# Values estimated by a neural network (not simulated directly)

| formula | space group | method | remark | result |
|---|---|---|---|---|
| sulfuryl difluoride (SO2F2) | Fmm2 | ML-r2SCAN+rVV10 | - | estimated band gap 6.95 eV |
| amorphous Ti45Ta33La22 oxide | - | ML-HSE06 hybrid DFT | a learned potential made the glass | estimated gap with tail states 4.35 eV |